Machine-learning estimates, not calculations

[ML-predicted HSE] theta-Al2O3, Ga_Al-As_O pair (remark: shallow levels aren't counted): E(2+/+) - E_VBM = 1.29 eV
[surrogate HSE] monoclinic ZrO2 (P2_1/c, #14), I_O-Ca_Zr pair: association energy (energy cost of separating the pair) for (Ca_Zr–I_O)^{3+} from Ca_Zr^{0} + I_O^{3+} = 1.46 eV
[estimated HSE] wurtzite AlN, Mn_Al-B_Al pair: association energy (energy cost of separating the pair) for (B_Al–Mn_Al)^{+} from B_Al^{0} + Mn_Al^{+} = 0.33 eV
[estimated r²SCAN] Y2O3 (Ia-3, #206), migration of the phosphorus interstitial, bixbyite, charge state -1: migration barrier = 1.34 eV